Surrogate-model predictions

[surrogate HSE06] cubic InP [F-43m], Se-on-P substitution paired with the Ga-on-P substitution at nearest-neighbour distance (remark: shallow levels aren't counted): thermodynamic charge transition level (+2/+1) from the valence band = 0.26 eV